Machine-learning estimates (not first-principles results):

[ML-r²SCANh] Hf3Mg16B10I2N24 (C2): ε(0) = 7.7
[ML-DD-RSH-CAM] AgRhO2 (silver rhodium oxide) (R-3m, #166), substitutional N on the O site (remark: further charges may be stable): acceptor level (0/1-) above E_v = 1.27 eV
[ML-r²SCAN+rVV10] Ni3Se2(10-11) (R32) deposited on Cu3Ge(001) (Pmmn) (remark: this method failed a lab check): ideal work of separation (W_sep) = 1.36 J m⁻²
[ML-DFT (r2SCAN)] CuNi4Sn intermetallic (P4/mmm, #123): free-carrier plasma frequency = 4.86 eV
[ML-DFT (r2SCAN)] Mg2As (magnesium arsenide) (Fm-3m, #225), (111)-oriented surface: γ_surf = 0.43 J m⁻²
[ML-DFT (r2SCAN)] (001) Ca5Ge3O11 surface (P-1, #2): valence band maximum below the vacuum level = 5.48 eV
[ML-DFT (r2SCAN)] Sc4AgGa3 intermetallic (R-3m, #166), (01-15)-oriented surface: workfunction = 3.62 eV
[ML-HSE06 with spin–orbit coupling] In0.8125Al0.1875P/Al0.0625Ga0.9375As0.3125Sb0.6875 on InP(001) (remark: this method failed a lab check): VBM of the first layer relative to the second layer = -1.03 eV
[ML-hybrid DFT (HSE06)] Sr2CaMgWO8 (I4/m, #87): predicted band-gap energy = 3.29 eV
[ML-r²SCAN+rVV10] CsCdCl3 (P63/mmc) (remark: without LO-TO splitting): highest optical phonon frequency at Γ = 269 cm⁻¹
[ML-DFT (r2SCAN)] amorphous Si54La28Al11Ta7 oxide (remark: a learned potential made the glass): ΔE_f = -3.19 eV per atom
[ML-r²SCAN with hybrid band edges] GaN–a-Ti0.6Mg0.4O1.37N0.15 interface (remark: a learned potential made the glass; this method failed a lab check): CBM of the insulator relative to the semiconductor = 0.73 eV